Estimates, from a fitted model

# ML-estimated refractive index; ML-estimated thermal conductivity k [W/mK]; ML-estimated enthalpy of formation [eV/atom]; ML-estimated highest zone-center phonon frequency [cm⁻¹]; ML-estimated band-gap energy [electron-volts]
Mg$_{2}$Li$_{6}$C$_{4}$SO$_{16}$, 1.6, 2.23, -2.2, 1647, 7.19
tristrontium dinitride, 2.6, 2.41, -0.70, 426, 0.99
barium manganese fluoride (Ba$_{5}$Mn$_{3}$F$_{22}$), 1.5, 1.69, -3.5, 604, 3.84
thallium zirconium oxide (Tl$_{2}$ZrO$_{3}$), 2.4, 1.80, -2.2, 594, 2.57
lithium titanium chloride (Li$_{2}$TiCl$_{6}$), 1.9, 1.19, -1.9, 399, 2.84
CdFe1.92Mg0.08O4, 2.3, 6.1, -1.6, 671, 1.90
CeRb$_{8}$Si$_{2}$O$_{10}$, 1.7, 1.04, -2.5, 929, 3.60
RbBAg$_{2}$O$_{3}$, 1.9, 1.09, -1.4, 1234, 2.64
(NH4)2PtF6, 1.5, 1.55, -1.2, 2630, 3.90
LiSbMo$_{2}$O$_{6}$, 2.6, 3.67, -1.9, 813, 1.43
ScKH$_{2}$S$_{2}$O$_{9}$ (P2$_{1}$/c), 1.6, 1.93, -2.0, 2077, 6.29
Na2Yb2B2WO10 (P21/c), 1.8, 3.10, -2.9, 1261, 3.85
Be$_{4}$AgSbO$_{7}$, 1.8, 4.41, -2.4, 1013, 3.83
Ge$_{0.95}$Se$_{0.96}$S$_{0.04}$, 3.9, 1.58, -0.28, 259, 1.21
platinum palladium selenide (Pt$_{0.9}$Pd$_{0.1}$Se$_{2}$), 4.3, 4.31, -0.35, 235, 0.87
bismuth manganese oxide (Bi$_{5}$Mn$_{2}$O$_{12}$) (P1), 2.6, 1.35, -1.5, 709, 1.37
lead cobalt fluoride (PbCoF$_{6}$), 1.6, 2.02, -2.1, 543, 2.73
Li$_{3}$PO$_{3}$, 1.6, 3.71, -2.5, 943, 7.64
Ga$_{0.54}$Al$_{0.46}$PO$_{4}$, 1.6, 3.34, -2.7, 1219, 7.34
calcium magnesium molybdenum nitride (CaMg$_{2}$MoN$_{4}$), 2.3, 6.1, -1.0, 915, 2.82
Cu$_{2}$RbIF$_{4}$, 1.8, 0.92, -1.8, 461, 2.20
rubidium tetrathiophosphate (Pnma), 1.8, 0.80, -1.2, 595, 3.66
Y0.99Gd0.01TaO4, 2.1, 3.26, -3.6, 822, 5.12
BeGa$_{2}$Se$_{4}$ (I-4), 2.6, 4.40, -0.8, 460, 3.00